Task: estimate the ML-r2SCAN+rVV10 result for the Co(0001)–single-layer MoS<sub>2</sub> interface.
Answer: ideal work of separation (unrelaxed) 1.32 J/m²

Q: What does ML-r2SCAN meta-GGA give for Mg solute in Pt at 550 K?
A: The Gibbs free energy of grain boundary segregation is 0.02 eV.

Task: estimate the ML-r2SCAN meta-GGA result for rhombohedral MgV<sub>30</sub>Sn<sub>18</sub>Si<sub>5</sub> in R-3m.
Answer: estimated energy band gap 0.00 eV

Task: estimate the ML-r2SCAN meta-GGA result for rhombohedral Ba<sub>3</sub>Zr<sub>4</sub>Nb<sub>8</sub>Al in R3m.
Answer: ω<sub>p</sub> 2.71 eV

Q: What does ML-r2SCAN meta-GGA give for Ba5Ga5Pb in P-6m2?
A: The formation energy from the elements is -0.58 eV/atom.

Task: estimate the ML-r2SCAN meta-GGA result for CaPd6Sn6 in P4mm.
Answer: bulk modulus B 101 GPa

Task: estimate the ML-r2SCAN+rVV10 result for monoclinic LiGeO<sub>2</sub>F in P2<sub>1</sub>/m.
Answer: average electron effective mass 0.49 m0

Task: estimate the ML-r2SCAN meta-GGA result for rhombohedral Mn<sub>4</sub>Co<sub>8</sub>Ga<sub>3</sub>Si in R-3m.
Answer: modulus of rigidity 111 GPa

Q: What does ML-r2SCAN meta-GGA give for the (1-10) surface of RhGe4P4 in P1?
A: The work function is 4.86 eV.

Q: What does ML-r2SCAN meta-GGA give for orthorhombic Lu<sub>2</sub>Co<sub>2</sub>Al in Immm?
A: The bulk modulus B is 97 GPa.

Task: estimate the ML-r2SCAN meta-GGA result for glassy Al<sub>0.54</sub>Si<sub>0.46</sub>O<sub>x</sub>N<sub>y</sub> (N/(N+O) = 0.11) (remark: a learned potential made the glass).
Answer: estimated band gap including tail states 3.79 eV

Task: estimate the ML-r2SCAN+rVV10 result for the (105) facet of orthorhombic Mg<sub>5</sub>Sb<sub>4</sub>Br in Immm.
Answer: work function 4.49 eV

Q: What does ML-r2SCAN meta-GGA give for amorphous Y60Ti21Zr19 (remark: a learned potential made the glass; the modulus is about 15% above a fully relaxed glass's)?
A: The Young's modulus E is 43.8 GPa.

Task: estimate the ML-r2SCAN+U result for a neutral O vacancy in CeNiPuO6 in P-31c (O-rich).
Answer: energy of formation 2.56 eV

Q: What does ML-r2SCAN meta-GGA give for amorphous Si96Hf4 oxide (remark: a learned potential made the glass)?
A: The static dielectric constant is 4.01.

Q: What does ML-r2SCAN+rVV10 give for the (100) surface of CsRbC2O4 in P21/c?
A: The valence band maximum below the vacuum level is 4.87 eV.

Q: What does ML-r2SCAN+rVV10 with HSE06 band edges give for P21/c XeF4(100) on F-43m CdTe(110)?
A: The valence band offset of XeF<sub>4</sub> with respect to CdTe is -3.00 eV.

Q: What does ML-r2SCAN+rVV10 with HSE06 band edges give for Ag(111) on BaO-terminated BaZrO<sub>3</sub>(001)?
A: The E<sub>c</sub> − E<sub>F</sub> at the interface is 2.46 eV.

Q: What does ML-r2SCAN meta-GGA give for rhombohedral KRh<sub>6</sub>O<sub>12</sub> in R-3?
A: The estimated energy band gap is 0.00 eV.

Q: What does ML-r2SCAN meta-GGA give for Sc4CBi2N in P-3m1?
A: The estimated energy band gap is 0.00 eV.

Task: estimate the ML-r2SCAN, quasi-harmonic to first order result for NaLa2LuSi2O8F2 in P21.
Answer: r2SCAN-calculated average linear thermal expansivity at T = 300 K 9.2 10⁻⁶/K

Q: What does ML-r2SCAN meta-GGA give for the (013) surface of BeGaAsSe in I212121?
A: The surface energy σ is 0.72 J/m².

Task: estimate the ML-r2SCAN meta-GGA result for the (001) facet of tetragonal Ti<sub>12</sub>CoAl<sub>3</sub> in P4/mmm.
Answer: surface energy σ 1.94 J/m²

Task: estimate the ML-r2SCAN+rVV10 result for Ca3SnBi4 in Pmn21.
Answer: bulk modulus B 35.9 GPa